Compound & Symmetry & Case & Functional & Remark & Result \\
\hline
ordered Ni2Ga0.5In0.5 & Amm2 & - & ML-r2SCAN & - & imaginary part of the dielectric constant due to interband transitions at 1 eV 39.5 \\
La3FeBi & P6_3/mmc & - & ML-r2SCAN+rVV10 & - & Fermi-level DOS including spin-orbit effects 0.74 per eV per atom \\
Ge2P2S6 & Pc & oxygen-on-sulfur substitution (O_{S}), in the growth limit that most favours this defect & ML-r2SCAN+rVV10 with HSE06 band edges & further charges may be stable & defect formation energy ΔH_D,q (q = -1, E_F = E_V) 3.22 eV \\
GdWO4Br & P-1 & - & ML-r2SCAN & - & T_MF 2.50 K \\
BaMnWO6 & P4_2nm & - & ML-r2SCAN+U & - & predicted direct band gap 1.50 eV \\
Pr(OH)2Cl & P2_1/m & - & ML-r2SCAN+rVV10 and r2SCAN & - & electron-polaron binding energy E_b 156 meV \\
LiBC4O8 & Cmcm & T = 300 K & ML-r2SCAN & - & 90% thermal conductivity accumulation frequency 160 1/cm \\
Y2Rh5B2Sb & C2/m & - & ML-r2SCAN & - & 450 nm reflectance 46.2 % \\